* Y6Cu2Sn3Rh4 in P4/mbm: ML-r2SCAN cell volume per atom 21.3 Å³/atom